formula & symmetry & case & functional & remark & result \\
\hline
RbMgGaF$_6$ & Imma, orthorhombic & - & ML-r2SCAN and HSE06 & - & static ε$_r$ 7 \\
SrZn$_2$O$_3$ & Immm, orthorhombic & Al dopant on a Zn site ($\mathrm{Al_{Zn}}$) & ML-r2SCAN with HSE06 band edges & further charges may be stable & transition level ε(+/0) measured from the VBM 3.0 eV \\
ScV$_4$Cu (311) surface & Fd-3m, cubic & - & ML-r2SCAN & - & vacuum work function 3.7 eV \\
LaSmLu$_3$Bi$_3$O$_{12}$ & P2$_1$2$_1$2, orthorhombic & temperature: 300 & ML-r2SCAN & - & average lattice thermal conductivity κ$_L$ at 300 K without isotope scattering (Boltzmann transport equation, r2SCAN) 1.6 W/mK \\
LaOBr (001) with a Sr (001) overlayer & - & - & ML-r2SCAN+rVV10 with HSE06 band edges & - & n-type SBH 0.4 eV \\
BeScGeN$_3$ & I-42d, tetragonal & - & ML-DD-RSH-CAM & - & predicted bandgap 4.6 eV \\
rhombohedral LaTiP₂ & R3̄m, No. 166 & - & ML-HSE06 & - & predicted bandgap 0.0 eV \\
tetragonal PbTiO$_3$ (100) with a tetragonal MoO$_2$ (101) overlayer & - & - & ML-r2SCAN+rVV10 & this method failed a lab check & work of separation W$_{sep}$ 2.2 J/m² \\
YMg$_6$Sc$_7$Co$_2$Ag$_4$ & Cmmm, orthorhombic & - & ML-r2SCAN & - & compression modulus 62 GPa \\
Hf$_3$Ga$_6$CuPt$_5$ & P2$_1$/m, monoclinic & - & ML-r2SCAN & - & Drude plasma energy ħΩ_p 3.5 eV \\
interface of In$_{0.75}$Al$_{0.25}$As$_{0.375}$Sb$_{0.625}$ with In$_{0.6875}$Al$_{0.3125}$As$_{0.1875}$Sb$_{0.8125}$ on a (110) In$_{0.3125}$Ga$_{0.6875}$Sb substrate & - & - & ML-HSE06 with spin–orbit coupling & this method failed a lab check & valence band offset of the first layer with respect to the second layer -0.1 eV \\
Td-WTe$_2$–single-layer ZrNCl interface & - & - & ML-r2SCAN+rVV10 & - & unrelaxed interfacial cleavage energy 0.2 J/m² \\
Au (100)–single-layer MoSSe (S side down) interface & - & - & ML-r2SCAN+rVV10 with HSE06 band edges & this method failed a lab check & n-type SBH 0.5 eV \\
a-Hf$_{0.9}$Lu$_{0.1}$O$_{1.95}$/SiGe$_3$ gate stack & - & - & ML-r2SCAN with hybrid band edges & a learned potential made the glass; this method failed a lab check & conduction band offset of the insulator with respect to the semiconductor 2.4 eV \\
BaP$_2$O$_6$ (barium metaphosphate) & P-31m, trigonal & (11-20) face, from the bulk band edges & ML-r2SCAN & - & valence band maximum below the vacuum level 7.4 eV \\
melt-quenched amorphous TiO$_2$-HfO$_2$-MgO (37 mol% HfO$_2$ and 14 mol% MgO, balance TiO$_2$) & - & - & ML-r2SCAN with HSE06's shift & a learned potential made the glass; this method failed a lab check & predicted Tauc optical gap 4.2 eV \\